Machine-learning estimates for known or invented materials (not simulated directly)

We ran ML-r2SCAN with HSE06 band edges on CuAl2 on GaN(10-10) (remark: this method failed a lab check) and found that its Φ$_{Bn}$ is 0.79 eV.
When an YRh contact to AlN(000$\bar{1}$) is calculated with ML-r2SCAN with HSE06 band edges (remark: this method failed a lab check), the Φ$_{Bn}$ is 2.66 eV.
When a CaPtGa$_2$ contact to diamond(100) is calculated with ML-r2SCAN with HSE06 band edges (remark: this method failed a lab check), the Φ$_{Bn}$ is 4.45 eV.
When Zr5Te4 on ZnO(000-1) is calculated with ML-r2SCAN with HSE06 band edges (remark: this method failed a lab check), the Φ$_{Bn}$ is 0.10 eV.
We ran ML-r2SCAN with HSE06 band edges on a LaPt$_2$ contact to β-Ga$_2$O$_3$($\bar{2}$01) (remark: this method failed a lab check) and found that its Φ$_{Bn}$ is -0.02 eV.
When a Mo$_2$B contact to diamond(100) is calculated with ML-r2SCAN with HSE06 band edges (remark: this method failed a lab check), the Φ$_{Bn}$ is 4.13 eV.
When Pd3P on Si(001), with segregated B is calculated with ML-r2SCAN with HSE06 band edges (remark: this method failed a lab check), the Φ$_{Bn}$ is 0.68 eV.
We ran ML-r2SCAN with HSE06 band edges on a CrB contact to O-terminated diamond(110) (remark: this method failed a lab check) and found that its Φ$_{Bn}$ is 3.14 eV.
We ran ML-r2SCAN with HSE06 band edges on NiSi2 on O-terminated diamond(111) (remark: this method failed a lab check) and found that its Φ$_{Bn}$ is 3.01 eV.
We ran ML-r2SCAN with HSE06 band edges on CaGe on BeTe(001) (remark: this method failed a lab check) and found that its Φ$_{Bn}$ is 1.30 eV.
When LaPt5 on AlGaSb2(001) is calculated with ML-r2SCAN with HSE06 band edges (remark: this method failed a lab check), the Φ$_{Bn}$ is 0.48 eV.
We ran ML-r2SCAN with HSE06 band edges on a Pt$_5$Ga$_3$ contact to 3C-SiC(110) (remark: this method failed a lab check) and found that its Φ$_{Bn}$ is 0.67 eV.